These calculated values have been blurred a little, so none is exact

| formula | system | method | transition level below conduction band (0/-1) [eV] |
|---|---|---|---|
| ferroelectric orthorhombic HfO2 | Y-on-Hf substitution and Mg on the Hf sublattice side by side | approximate HSE06 | 5.71 |